ML estimates for real and hypothetical materials

We ran ML-r2SCAN+U on a Rb2Mn(H2P2O7)2·2H2O(001) slab (P-1) (from the bulk band edges) and found that its ionization potential (IP) is 5.88 eV. When the (10-10) surface of BeSiF6 (R-3m) (from the bulk band edges) is calculated with ML-r²SCAN, the ionization potential (IP) is 10.96 eV. When a Ge4La7O36ScTi8(01-1) slab (P-1) (from the bulk band edges) is calculated with ML-r²SCAN, the ionization potential (IP) is 6.95 eV. When the (010) surface of BaZr4N6 (Cmcm) (from the bulk band edges) is calculated with ML-HSE06, the ionization potential (IP) is 3.38 eV. When a LuO4Zr(110) slab (C2/c) (from the bulk band edges) is calculated with ML-r²SCAN, the ionization potential (IP) is 5.39 eV. When an AsGd3Mo2O13(112) slab (I-4) (from the bulk band edges) is calculated with ML-r2SCAN+rVV10, the ionization potential (IP) is 7.77 eV. We ran ML-HSE06 on a BaMg2P2(111) slab (I4/mmm) (from the bulk band edges) and found that its ionization potential (IP) is 3.86 eV. When the (130) surface of SrMnS2 (Cmcm) (from the bulk band edges) is calculated with ML-r2SCAN+rVV10, the ionization potential (IP) is 4.42 eV. When a Lu2Mo4O15(100) slab (P2_1/c) (from the bulk band edges) is calculated with ML-r2SCAN+U, the ionization potential (IP) is 8.87 eV. We ran ML-HSE06 on an As2CaGdO10Zn(001) slab (P-1) (from the bulk band edges) and found that its ionization potential (IP) is 7.96 eV. When the (1-10) surface of Sr7Ca3S11O6 (P1) (from the bulk band edges) is calculated with ML-r²SCAN, the ionization potential (IP) is 4.12 eV. When the (1110) surface of Mg4CdSe5 (I-4m2) (from the bulk band edges) is calculated with ML-r²SCAN, the ionization potential (IP) is 6.33 eV. We ran ML-r²SCAN on the (101) surface of Sr2ZrO4 (I4/mmm) (from the bulk band edges) and found that its ionization potential (IP) is 4.65 eV. When a CaCuF4(001) slab (I4/mcm) (from the bulk band edges) is calculated with ML-r²SCAN, the ionization potential (IP) is 7.92 eV. We ran ML-HSE06 on a BaGeO6Ti(10-1) slab (C2/m) (from the bulk band edges) and found that its ionization potential (IP) is 7.28 eV. When an As5O12Sc(0001) slab (P6_3mc) (from the bulk band edges) is calculated with ML-HSE06, the ionization potential (IP) is 7.91 eV.